Machine-learning estimates, not calculations

Formula & Functional & Remark & Work of separation [J/m^2] \\
\hline
Zr(0001) [P6₃/mmc]/SrAg₅(0001) [P6/mmm] & ML-estimated r2SCAN+rVV10 & - & 2.86 \\
Pt₂B(0001) [P6₃/mmc]/Ni(110) [Fm3̄m] & ML-estimated r2SCAN+rVV10 & - & 3.99 \\
TiAl(101) on Y-ended YB2(11−21) (aluminium diboride structure) & ML-estimated r2SCAN+rVV10 & this method has passed no lab check, and failed one on pairs that react & 1.92 \\
Fd-3m LiGa(100) on P-3m1 Ni2In3(01-11) & ML-estimated r2SCAN+rVV10 & - & 1.87 \\
Im-3m Ir3Ge7(100) on I41/a SrZnF4(001) & ML-estimated r2SCAN+rVV10 & this method failed a lab check: work of separation & 0.51 \\
MoN(101̄0) [P6₃mc]/SrTl(110) [Pm3̄m] & ML-estimated r2SCAN+rVV10 & - & 1.96 \\
BeO(112̄0) [P6₃mc]/KLaTe₂(011̄2) [R3̄m] & ML-estimated r2SCAN+rVV10 & - & 0.27 \\
Im-3m Nb(110) on Cmc21 Ag5SbS4(010) & ML-estimated r2SCAN+rVV10 & this method failed a lab check: work of separation & 3.02 \\
Y₂C(0001) [R3̄m]/Zr₂N₂S(0001) [P6₃/mmc] & ML-estimated r2SCAN+rVV10 & this method failed a lab check: work of separation & 3.01 \\
AlInP₂(100) [P4̄m2] [zincblende (110)]/Sr₂PdO₃(001) [Immm] & ML-estimated r2SCAN+rVV10 & - & 0.94 \\
Li₂S(110) [Fm3̄m]/NaI(110) [Fm3̄m] & ML-estimated r2SCAN+rVV10 & - & 0.29 \\
Pd(111) [Fm3̄m]/CuGaS₂(101) [I4̄2d] & ML-estimated r2SCAN+rVV10 & this method failed a lab check: work of separation & 1.83 \\
ZrSi₂(001) [Cmcm]/Sn(110) [I4₁/amd] & ML-estimated r2SCAN+rVV10 & - & 1.56 \\
K(110) on LiCl(001) (rock salt structure) & ML-estimated r2SCAN+rVV10 & this method failed a lab check: a work of adhesion's change between two substrates & 0.33 \\
Cu₃Sn(100) [Pmmn]/SrBi₂O₄(100) [C2/m] & ML-estimated r2SCAN+rVV10 & this method failed a lab check: work of separation & 0.41 \\
RuSb₂(010) [Pnnm]/CdSe(110) [F4̄3m] & ML-estimated r2SCAN+rVV10 & - & 0.93 \\
BaTiSi₃O₉(0001) [P6̄c2]/Si(111) [Fd3̄m] & ML-estimated r2SCAN+rVV10 & - & 2.51 \\
Pm-3m TbHg(100) on R-3m NaInSe2(11-20) & ML-estimated r2SCAN+rVV10 & this method failed a lab check: work of separation & 2.24 \\
I4/mmm MoSi2(001) on Pmmn Cu3Sn(100) & ML-estimated r2SCAN+rVV10 & - & 2.32 \\
Cr₃C₂(001) [Pnma]/MgSiAs₂(101) [I4̄2d] & ML-estimated r2SCAN+rVV10 & this method failed a lab check: work of separation & 2.4 \\
MnPd(001) [P4/mmm]/Pd₂₀Te₇(011̄2) [R3̄] & ML-estimated r2SCAN+rVV10 & - & 3.31 \\
Pnma Ni2Si(100) on P-3m1 BaMg2As2(0001) & ML-estimated r2SCAN+rVV10 & this method failed a lab check: work of separation & 2.03 \\
SnSe(100) [Pnma]/GeO₂(100) [P4₂/mnm] & ML-estimated r2SCAN+rVV10 & - & 0.33 \\
Fd-3m Si(110) on Pnma GdGaO3(100) & ML-estimated r2SCAN+rVV10 & - & 1.99 \\
Im-3m W(100) on Pm-3m K3OI(110) & ML-estimated r2SCAN+rVV10 & this method failed a lab check: work of separation & 0.37 \\
Cs(100) [Im3̄m]/Zr₅Te₆(101̄1) [P3̄m1] & ML-estimated r2SCAN+rVV10 & - & 0.75 \\
Co₂MnSi(111) [Fm3̄m]/Ga(001) [Cmce] & ML-estimated r2SCAN+rVV10 & - & 3.54 \\
La(100) [Fm3̄m]/Ca₂PI(0001) [R3̄m] & ML-estimated r2SCAN+rVV10 & this method failed a lab check: work of separation & 0.57 \\
LaBi(100) [Fm3̄m]/WTe₂(001) [Pmn2₁] & ML-estimated r2SCAN+rVV10 & - & 0.48 \\
FeP₂(101) [Pnnm]/ZnGeAs₂(100) [I4̄2d] & ML-estimated r2SCAN+rVV10 & - & 1.7 \\
Ga(100) [Cmce]/Cu₃Al(100) [Pmmn] & ML-estimated r2SCAN+rVV10 & - & 2.29 \\
Pm-3m TiTc(100) on P63/mmc SrAgP(10-14) & ML-estimated r2SCAN+rVV10 & this method failed a lab check: work of separation & 2.64 \\